Surrogate-model predictions

At the surrogate r2SCAN+rVV10 level, the hexagonal silicon nitride (101̄0)/tetragonal zinc fluoride (100) interface shows a work of separation of 1.6 J/m². According to surrogate r2SCAN+rVV10, the hexagonal titanium monoselenide (101̄0)/cubic trivanadium silicide (100) interface has a work of separation of 2.7 J/m². At the surrogate r2SCAN+rVV10 level, the orthorhombic SrSn(111)/orthorhombic Ru₅Si₃(110) interface shows a work of separation of 2.4 J/m². At the surrogate r2SCAN+rVV10 level, the monoclinic Zn₃Mo₂O₉(101)/cubic calcium oxide (100) interface shows a work of separation of 0.7 J/m². According to surrogate r2SCAN+rVV10, P63/mmc PtSn(10-11) on Pm-3m PrCd(110) has a work of separation of 2.7 J/m². According to surrogate r2SCAN+rVV10, the tetragonal magnesium silicon arsenide (110)/orthorhombic LaAsTe(001) interface has a work of separation of 0.7 J/m². According to surrogate r2SCAN+rVV10, the bcc tungsten(100)/cubic lithium bromide (100) interface (remark: this method failed a lab check: work of separation) has a work of separation of 0.6 J/m². According to surrogate r2SCAN+rVV10, the delafossite PtCoO₂(0001)/hexagonal Pd₂Ge(112̄1) interface has a work of separation of 4.6 J/m². According to surrogate r2SCAN+rVV10, the hexagonal Ti₃Se₄(112̄0)/rhombohedral antimony telluride (0001) interface (remark: this method failed a lab check: work of separation) has a work of separation of 0.2 J/m². At the surrogate r2SCAN+rVV10 level, Pm-3m YbHg(110) on Cmc21 Zn2PN3(100) (remark: this method failed a lab check: work of separation) shows a work of separation of 1.6 J/m². According to surrogate r2SCAN+rVV10, the monoclinic magnesium tungstate (010)/orthorhombic distrontium germanide (100) interface has a work of separation of 0.9 J/m². At the surrogate r2SCAN+rVV10 level, the orthorhombic MgTe₂O₅(001)/cubic beryllium selenide (110) interface shows a work of separation of 0.5 J/m². At the surrogate r2SCAN+rVV10 level, Fe(110) on VB(111) (CrB structure) (remark: this method has passed no lab check, and failed one on pairs that react) shows a work of separation of 5.1 J/m². At the surrogate r2SCAN+rVV10 level, Pnma SrRuO3(010) on Fd-3m HfMo2(110) shows a work of separation of 4.7 J/m². At the surrogate r2SCAN+rVV10 level, Ga(010) on TaN-ended TaN(11−21) (ε-TaN structure) (remark: this method has passed no lab check, and failed one on pairs that react) shows a work of separation of 2.3 J/m². According to surrogate r2SCAN+rVV10, the tetragonal NbPd₃(112)/cubic PdCu₃(110) interface has a work of separation of 3.4 J/m². According to surrogate r2SCAN+rVV10, the tetragonal Ti₃Ge(110)/tetragonal molybdenum dioxide (001) interface has a work of separation of 3.6 J/m². According to surrogate r2SCAN+rVV10, P63/mmc Dy(0001) on P63/mmc Sr(0001) has a work of separation of 1.3 J/m². At the surrogate r2SCAN+rVV10 level, the hexagonal BaAg₅(101̄0)/monoclinic tantalum diantimonide (201̄) interface shows a work of separation of 1.6 J/m². At the surrogate r2SCAN+rVV10 level, the hexagonal titanium diboride (101̄1)/hexagonal cobalt(0001) interface shows a work of separation of 4.7 J/m². At the surrogate r2SCAN+rVV10 level, Pm-3m Cu3Au(110) on Imm2 Cu2SnTe3(010) shows a work of separation of 1.3 J/m². At the surrogate r2SCAN+rVV10 level, the hcp erbium(101̄1)/hexagonal molybdenum disulfide (0001) interface (remark: this method failed a lab check: work of separation) shows a work of separation of 2 J/m². At the surrogate r2SCAN+rVV10 level, Cu₃Au(111)/yttrium monosilicide (111) (CrB structure) (remark: this method has passed no lab check, and failed one on pairs that react) shows a work of separation of 2.3 J/m². According to surrogate r2SCAN+rVV10, P-62m Pd2Si(11-21) on R-3m Sr3V2O8(0001) (remark: this method failed a lab check: work of separation) has a work of separation of 0.8 J/m².